Surrogate-model predictions

surrogate r2SCAN predicts that v_{Ti}-mediated Y_{Ti} diffusion in TiO2 (P4_2/mnm, tetragonal) (rutile, net charge -5) has a migration barrier of 2.04 eV.